ML-r²SCAN+rVV10 predicts that P21212 Pd7Se4(010) on P41212 Ti5Si4(001) (remark: this method failed a lab check) has a work of separation of 3.67 J/m².
ML-r²SCAN+rVV10 predicts that P63/mmc Be(10-10) on P21/c Ba2TiO4(001) (remark: this method failed a lab check) has a work of separation of 1.08 J/m².
ML-r²SCAN+rVV10 predicts that a HfSi(210) [Pnma]/CuAl(001) [C2/m] stack, fit 2 (remark: this method failed a lab check) has a work of separation of 2.69 J/m².
ML-r²SCAN+rVV10 gives a PtSi(100) [Pnma]/NbO₂(100) [I4₁/a] stack (remark: this method failed a lab check) a work of separation of 1.51 J/m².
ML-r²SCAN+rVV10 predicts that a CaSnO₃(100) [Pnma]/NbRuSb(110) [F-43m] stack, fit 2 (remark: this method failed a lab check) has a work of separation of 2.57 J/m².
ML-r²SCAN+rVV10 gives a TaN(11-20) [P-62m]/OsP₂(101) [Pnnm] stack (remark: this method failed a lab check) a work of separation of 2.34 J/m².
ML-r²SCAN+rVV10 gives P3221 SiO2(01-11) on Fddd Sc2Te3(001) (remark: this method failed a lab check) a work of separation of 1.26 J/m².
ML-r²SCAN+rVV10 predicts that Fm-3m Ag(111) on C2/c BiVO4(010) (remark: this method failed a lab check) has a work of separation of 0.73 J/m².